Task: estimate the ML-DFT (r2SCAN) result for YPdSbO<sub>6</sub> [P312].
Answer: zero-point energy correction 72.0 meV/atom